Estimated by a model fitted to DFT

Compound & Method & Remark & Work of separation per unit area [J m-2] \\
\hline
hexagonal PtSb(10-10)/tetragonal Ta$_3$B$_2$(111) & surrogate r2SCAN+rVV10 & - & 3.05 \\
tetragonal Mo$_5$Si$_3$(110)/rhombohedral RbDyO$_2$(10-14) & surrogate r2SCAN+rVV10 & this method failed a lab check: work of separation & 1.44 \\
P63/mmc Ti2GaN(0001) on P-3m1 Ni2In3(01-11) & surrogate r2SCAN+rVV10 & - & 3.28 \\
tetragonal HfH$_2$(101)/hexagonal Ru$_2$B$_3$(10-11) & surrogate r2SCAN+rVV10 & - & 3.63 \\
Pm-3n Nb3Au(111) on Fd-3m NdMg2(111) & surrogate r2SCAN+rVV10 & - & 2.85 \\
cubic K(100)/orthorhombic Bi$_2$TeO$_5$(100) & surrogate r2SCAN+rVV10 & this method failed a lab check: work of separation & 0.57 \\
cubic YbHg(110)/orthorhombic CaCl$_2$(110) & surrogate r2SCAN+rVV10 & this method failed a lab check: work of separation & 0.56 \\
cubic NbN(100)/monoclinic Co$_2$Al$_9$(001) & surrogate r2SCAN+rVV10 & - & 2.24 \\